Surrogate-model predictions

hexagonal NiSb(10-11)/body-centered tetragonal In(101) junction | ML-predicted r2SCAN+rVV10 | W_sep 1.94 J/m^2
Pnma CaSnO3(010) on Pbca PdSe2(001) | ML-predicted r2SCAN+rVV10 | W_sep 0.71 J/m^2
F-43m GaAs(100) on P-4m2 AlInAs2(100) [zincblende (110)] | ML-predicted r2SCAN+rVV10 | W_sep 0.95 J/m^2
β′-NbRu(101)/cubic GaAs(110) junction | ML-predicted r2SCAN+rVV10 (remark: this method failed a lab check: work of separation) | W_sep 2.46 J/m^2
orthorhombic KAs(001)/monoclinic CuNbO3(110) junction | ML-predicted r2SCAN+rVV10 | W_sep 0.89 J/m^2
monoclinic NbTe2(10-1)/cubic C(100) junction | ML-predicted r2SCAN+rVV10 (remark: this method failed a lab check: work of separation) | W_sep 1.33 J/m^2
α-W(110)/cubic Rb2O(110) junction | ML-predicted r2SCAN+rVV10 (remark: this method failed a lab check: work of separation) | W_sep 1.25 J/m^2
cubic TiN(100)/α2-Ti3Al(10-10) junction | ML-predicted r2SCAN+rVV10 | W_sep 3.17 J/m^2
orthorhombic CaAg(111)/chalcopyrite AgGaTe2(103) junction | ML-predicted r2SCAN+rVV10 (remark: this method failed a lab check: work of separation) | W_sep 1.4 J/m^2
Fm-3m Ca(110) on P63/mmc Tm(0001) | ML-predicted r2SCAN+rVV10 | W_sep 1.49 J/m^2
PbFCl-type NdOCl(001)/hexagonal WS2(0001) junction | ML-predicted r2SCAN+rVV10 | W_sep 0.23 J/m^2
perovskite GdScO3(001)/half-Heusler VFeSb(110) junction | ML-predicted r2SCAN+rVV10 | W_sep 2.41 J/m^2
tetragonal Y2BiO2(001)/tetragonal Ba2HfS4(101) junction | ML-predicted r2SCAN+rVV10 (remark: this method failed a lab check: work of separation) | W_sep 1.46 J/m^2
interface between Sn(100) and LiGaO2(010) (β-NaFeO2 type) | ML-predicted r2SCAN+rVV10 (remark: this method failed a lab check: a work of adhesion's change between two substrates) | W_sep 0.86 J/m^2
orthorhombic IrGe(001)/chalcopyrite AgAlTe2(110) junction | ML-predicted r2SCAN+rVV10 (remark: this method failed a lab check: work of separation) | W_sep 1.08 J/m^2
hexagonal Tc(0001)/monoclinic ZnV2O6(10-1) junction | ML-predicted r2SCAN+rVV10 (remark: this method failed a lab check: work of separation) | W_sep 1.84 J/m^2
Pmmn Cu3Sn(001) on P63/mmc ZrNi3(10-10) | ML-predicted r2SCAN+rVV10 | W_sep 3.46 J/m^2
trigonal ZrTe2(0001)/orthorhombic BeSiN2(010) junction | ML-predicted r2SCAN+rVV10 (remark: this method failed a lab check: work of separation) | W_sep 0.35 J/m^2
orthorhombic CoB(210)/B2 ErMg(110) junction | ML-predicted r2SCAN+rVV10 | W_sep 3.55 J/m^2
α-Ta(110)/hexagonal Mg(10-11) junction | ML-predicted r2SCAN+rVV10 | W_sep 2.58 J/m^2
cubic ZrRu(100)/orthorhombic Ru5Si3(100) junction | ML-predicted r2SCAN+rVV10 | W_sep 5.19 J/m^2
bcc Li(110)/cubic ZnSe(110) junction | ML-predicted r2SCAN+rVV10 (remark: this method failed a lab check: work of separation) | W_sep 1.21 J/m^2
P42/mnm MoO2(100) on Pm-3m LaMg(110) | ML-predicted r2SCAN+rVV10 | W_sep 2.73 J/m^2
P6/mmm YGa2(11-20) on P42/mnm MgF2(110) | ML-predicted r2SCAN+rVV10 (remark: this method failed a lab check: work of separation) | W_sep 0.58 J/m^2